Learned estimates of DFT results for real and hypothetical materials (not simulated directly):

* LaCd(100)/CaF2(111) junction: ML-r2SCAN+rVV10 (remark: this method failed a lab check) work of separation (WoS) 0.57 J/m^2
* NbAl3 in contact with GaSb(100): ML-r²SCAN interfacial energy γ 1.36 J/m^2
* ordered BaGa0.5Al1.5(122) surface in Pmm2, orthorhombic: ML-r²SCAN workfunction 3.02 eV
* a-Al2O3–Ca3Sr interface: ML-r²SCAN (remark: a learned potential made the glass; this method failed a lab check) gate electrode EWF 3.25 eV
* a-Si0.6Zn0.4O1.22N0.52–GaN interface: ML-r2SCAN with hybrid band edges (remark: a learned potential made the glass; this method failed a lab check) electron injection barrier 1.97 eV
* amorphous Ge0.7Hf0.3O2 on InGaSb2: ML-r2SCAN with hybrid band edges (remark: a learned potential made the glass; this method failed a lab check) electron injection barrier 2.11 eV
* Na3Si12AgSb4Te20 in R3, rhombohedral: ML-r2SCAN+rVV10 electron effective mass 0.56 m_0
* BaNi6Sb2 in P4/mmm: ML-r²SCAN estimated bandgap 0.00 eV